# A fitted model's guesses (not calculations)

[ML-r2SCAN] Sr2NdNbO6 (C2/m): static dielectric constant κ = 36.6